# Properties predicted by machine learning for known or invented materials (not simulated directly)

| crystal | symmetry | case | method | result |
|---|---|---|---|---|
| Ga2Ti2TaPaO12 | Cmm2 | (111) surface | ML-r2SCAN+rVV10 | ionization energy 7.36 eV |
| PtTeBr₂(001) surface | P1̄, no. 2 | from the bulk band edges | ML-r2SCAN+rVV10 | ionization energy 6.51 eV |
| PbZnF₆ | R3̄, no. 148 | T = 300 K | ML-r2SCAN meta-GGA | isotopically pure lattice thermal conductivity 3.9 W/(m K) |
| CaLaPO | P4/nmm, no. 129 | T = 300 K | ML-r2SCAN meta-GGA | isotopically pure lattice thermal conductivity 6.3 W/(m K) |
| Pd₃CaSi₂ | C2/m, no. 12 | - | ML-r2SCAN meta-GGA | predicted band gap 0.00 eV |
| TlLaC₃S₄₄O₆ | P3̄m1, no. 164 | - | ML-r2SCAN+rVV10 | mean electron effective mass 2.67 m_e |
| GaGeTe | R-3m | (0001) surface | an ML model of the study of adsorption in HSE06+D4 (starting from r2SCAN+rVV10's structures) | adsorption energy of CO by HSE06+D4 -0.02 eV |
| amorphous Si77La23 oxynitride with 37% N | - | - | an ML model of a learned potential | density 3.69 g/cm³ |